Machine-learning estimates, not calculations

orthorhombic CoGe₂ (111) on a tetragonal Pt₂Si (100) substrate; estimated r²SCAN+rVV10; separation work 2.38 J m-2
tetragonal Zr₃Te (110) on an orthorhombic LaScO₃ (001) substrate; estimated r²SCAN+rVV10 (remark: this method failed a lab check: work of separation); separation work 2.06 J m-2
Y(0001) on MgF2(100) (rutile structure); estimated r²SCAN+rVV10 (remark: this method failed a lab check: a work of adhesion's change between two substrates); ideal work of separation (W_sep) 0.79 J m-2
trigonal SnS₂ (0001) on an orthorhombic Rb₂PtS₂ (011) substrate; estimated r²SCAN+rVV10; separation work 0.42 J m-2
hexagonal NbAu₂ (112̄0) on a C11b TaNi₂ (112) substrate; estimated r²SCAN+rVV10; separation work 3.87 J m-2
cubic MgAu (111) on a bct In (001) substrate; estimated r²SCAN+rVV10; separation work 1.59 J m-2
P-3m1 Ta2C(01-11) on Ia-3 Gd2O3(110); estimated r²SCAN+rVV10 (remark: this method failed a lab check: work of separation); separation work 2.42 J m-2
cubic Rb₃AuO (110) on an orthorhombic ZnAs (010) substrate; estimated r²SCAN+rVV10; separation work 0.51 J m-2
cubic Mo₃Ge (100) on an orthorhombic Ca₂Ge (001) substrate; estimated r²SCAN+rVV10 (remark: this method failed a lab check: work of separation); separation work 2.18 J m-2
P-62m TaN(10-10) on Fm-3m SrCl2(110); estimated r²SCAN+rVV10 (remark: this method failed a lab check: work of separation); separation work 1.02 J m-2
face-centered cubic Al (100) on a monoclinic CoGe (001) substrate; estimated r²SCAN+rVV10; separation work 3.58 J m-2
cubic CoSi (110) on a rhombohedral KDyS₂ (101̄4) substrate; estimated r²SCAN+rVV10 (remark: this method failed a lab check: work of separation); separation work 0.86 J m-2
film of CoAl (110) on Ga₂O₃ (0001) (corundum type); estimated r²SCAN+rVV10 (remark: this method failed a lab check: a work of adhesion's change between two substrates); ideal work of separation (W_sep) 1.34 J m-2
tetragonal TiAl (001) on a rock-salt NbN (100) substrate; estimated r²SCAN+rVV10; separation work 3.79 J m-2
cubic ThN (100) on an orthorhombic Bi₂SiO₅ (100) substrate; estimated r²SCAN+rVV10 (remark: this method failed a lab check: work of separation); separation work 3.57 J m-2
monoclinic MoO₂ (101̄) on a tetragonal Hf₂Ge (112) substrate; estimated r²SCAN+rVV10; separation work 3.23 J m-2
cubic Laves phase PrMg₂ (110) on a delafossite PtCoO₂ (011̄2) substrate; estimated r²SCAN+rVV10; separation work 3.31 J m-2
cubic HgF₂ (100) on a double perovskite Ca₃WO₆ (001) substrate; estimated r²SCAN+rVV10; separation work 2.22 J m-2
orthorhombic LaFeO₃ (110) on a tetragonal MgF₂ (101) substrate; estimated r²SCAN+rVV10; separation work 1.05 J m-2
P6322 Ni3N(10-11) on P42/mnm TiO2(100); estimated r²SCAN+rVV10 (remark: this method failed a lab check: work of separation); separation work 1.69 J m-2
R-3c AlF3(10-11) on Cmc21 Si2N2O(010); estimated r²SCAN+rVV10; separation work 1.52 J m-2
Fm-3m RbH(110) on I4/mmm Th2N2Te(103); estimated r²SCAN+rVV10; separation work 0.64 J m-2
Fm-3m TiN(100) on F-43m LiAlSi(100); estimated r²SCAN+rVV10 (remark: this method failed a lab check: work of separation); separation work 1.61 J m-2
P63/mmc Cd(10-10) on Pnma IrSi(010); estimated r²SCAN+rVV10; separation work 2.35 J m-2
body-centered cubic Li (111) on an orthorhombic PdSi (101) substrate; estimated r²SCAN+rVV10; separation work 2.3 J m-2
orthorhombic Ru₂Si (010) on a cubic MgPd (100) substrate; estimated r²SCAN+rVV10; separation work 3.2 J m-2
orthorhombic PtGeSe (010) on a cubic BaZrO₃ (100) substrate; estimated r²SCAN+rVV10; separation work 0.67 J m-2
Pm-3m TmAu(100) on I4/mcm W2B(001); estimated r²SCAN+rVV10; separation work 3.83 J m-2
fcc Cu (111) on a cubic BeS (110) substrate; estimated r²SCAN+rVV10 (remark: this method failed a lab check: work of separation); separation work 0.89 J m-2
Li(110) on SrMoO4(001) (scheelite structure); estimated r²SCAN+rVV10 (remark: this method failed a lab check: a work of adhesion's change between two substrates); ideal work of separation (W_sep) 1.23 J m-2
I4/mmm TiGa3(112) on P63/mmc Nb2AlC(0001); estimated r²SCAN+rVV10; separation work 4.09 J m-2
P2/c InNbO4(110) on Cmcm CaSO4(001); estimated r²SCAN+rVV10; separation work 0.55 J m-2